We take the ML-estimated volume per atom of Mg5Ga3 (No. 193) to be 19.80 Å³.

We take the ML-estimated volume per atom of Er2SO6 to be 11.46 Å³.

We take the ML-estimated volume per atom of Pb0.95Fe0.1Nb1.9Ti0.05Ta0.01O6 to be 13.62 Å³.

We take the ML-estimated volume per atom of Bi4Au2S9 (Pbca) to be 24.4 Å³.

We take the ML-estimated volume per atom of MnSe2Br (No. 14) to be 27.1 Å³.

We take the ML-estimated volume per atom of K2Ag4Pt3Cl12O24 (No. 14) to be 18.44 Å³.

We take the ML-estimated volume per atom of RbGdTa4O12 to be 13.53 Å³.

We take the ML-estimated volume per atom of Na2Y4H4O9 to be 11.36 Å³.

We take the ML-estimated volume per atom of AgC2O4S2H8Cl (P21/c) to be 11.68 Å³.

We take the ML-estimated volume per atom of CaAgSF to be 17.06 Å³.

We take the ML-estimated volume per atom of Ba2AlGeN to be 26.6 Å³.

We take the ML-estimated volume per atom of Mn2H3O to be 8.51 Å³.

We take the ML-estimated volume per atom of H2B3AlO8 to be 7.97 Å³.

We take the ML-estimated volume per atom of Ba2YNi3O6 to be 13.91 Å³.

We take the ML-estimated volume per atom of LaCrS0.8Se1.2O to be 18.37 Å³.

We take the ML-estimated volume per atom of LiFeF4 to be 11.05 Å³.